A fitted model's guesses for real and hypothetical materials (not simulated directly):

We ran ML-DFT (r2SCAN) on orthorhombic intermetallic La2Au3Zr6 (#63) and found that its cohesive energy with spin-orbit coupling is 5.13 eV/atom. We ran ML-DFT (r2SCAN) on rhombohedral nickel gallium sulfide (Ni3Ga2S2) (#166) and found that its Poisson ratio is 0.297. When monoclinic ZrNF (zirconium nitride fluoride) (#14) is calculated with ML-DFT (r2SCAN), the vibrational free energy (100 K) is 63.3 meV/atom. When orthorhombic nickel aluminum silicide (NiAl2Si2) (#71) is calculated with ML-DFT (r2SCAN), the longitudinal sound speed is 7.15 km/s. We ran ML-DFT (r2SCAN) on CaPd6In6 (Immm) and found that its lowest plasma frequency is 3.30 eV. When orthorhombic Mg2SiB48C2 (#21) is calculated with ML-r2SCAN shifted to the HSE06 gap, the birefringence at 589 nm is 0.052. When tetragonal Cs2NaBrF6 (#139) is calculated with ML-DFT (r2SCAN), the hole mass (along c) is 10.4 m_e. When orthorhombic intermetallic Ca6AgZn5 (#65) is calculated with ML-DFT (r2SCAN), the mean interband ε2 from 800 to 2500 nm is 13.1. We ran ML-r2SCAN with HSE06's shift on glassy La–Y–Sr–O–N (33.8 at.% La, 6.4 at.% Y, 2.6 at.% Sr, 45.8 at.% O and 11.4 at.% N) (remark: a learned potential made the glass; this method failed a lab check) and found that its refractive index at 633 nm is 2.234. When Zr3TiAl2Ga3Ir2Pd (P3) is calculated with ML-DFT (r2SCAN), the absorption of a small sphere in water (700 to 1350 nm) is 3.74 μm²/μm³. When orthorhombic PtBr2Cl2 (#65) is calculated with ML-r2SCAN+rVV10 shifted to the HSE06 gap, the onset of direct absorption at 10 per μm is 2.30 eV. We ran ML-DFT (r2SCAN) on hexagonal intermetallic ZrNiPdAl (#186) and found that its reflectance (633 nm) is 40.1 %.